Output of a DFT surrogate for possibly hypothetical materials (not simulated directly):

ML-r2SCAN run on Cr3W on amorphous Al2O3 (remark: a learned potential made the glass) finished: work of separation W_sep without relaxation = 2.6 J m⁻²
ML-r2SCAN run on CaCdHfS4 (P4122), (110) surface finished: γ_surf = 0.6 J m⁻²
ML-r2SCAN run on MgPt5Sb (P4/mmm, no. 123) finished: plasma frequency = 4.5 eV
an ML model of a dielectric-dependent hybrid + spin-orbit coupling run on interface of AgNbO3 with Pb0.5Ba0.5SnO3 (substrate: Sr0.5Pb0.5HfO3(001)) (remark: this method failed a lab check) finished: barrier height for electrons going from AgNbO3 to Ba0.5Pb0.5SnO3 = 0.1 eV
ML-r2SCAN run on crystalline NbTaC2 deposited on HfO2 (remark: a learned potential made the glass; this method failed a lab check) finished: Φm,eff = 4.0 eV
ML-r2SCAN run on Ir3Ru deposited on SiO2 (remark: a learned potential made the glass; this method failed a lab check) finished: Φm,eff = 4.7 eV
ML-HSE06 + spin-orbit coupling run on interface of Zn0.375Hg0.625S with In0.6875Al0.3125As0.6875P0.3125 (substrate: GaAs(001)) (remark: this method failed a lab check) finished: barrier height for electrons going from Hg0.625Zn0.375S to In0.6875Al0.3125As0.6875P0.3125 = 0.9 eV
ML-r2SCAN+rVV10 run on ScAuSnSe3 (Pnma, no. 62) finished: average electron effective mass = 0.5 m0
ML-r2SCAN run on Sc4CoPdCu2 (R-3m, no. 166) finished: estimated VBM–CBM gap = 0.0 eV
ML-r2SCAN run on Ti3Au/AlGaN2(000-1) Schottky junction finished: interfacial energy σ = -0.6 J m⁻²
ML-r2SCAN run on Hf7Nb(Zr2O7)8 (P1, no. 1) finished: estimated VBM–CBM gap = 0.8 eV
ML-r2SCAN run on nickel containing dissolved gold at 550 kelvin finished: Gibbs free energy of grain boundary segregation = -0.6 eV